These calculated values have been blurred a little, so none is exact

[approximate DFT-HSE06] cubic scandium oxide, defect pair of N at the O position and Si at the Sc position: transition level below conduction band (+1/0) = 3.29 eV
[approximate DFT-HSE06] wurtzite aluminum nitride, defect pair of Hf at the Al position and Zn at the Al position: transition level below conduction band (0/-1) = -0.03 eV
[approximate DFT-HSE06] monoclinic hafnium oxide, defect pair of F at the O position and Nb at the Hf position: transition level below conduction band (+2/+1) = 2.12 eV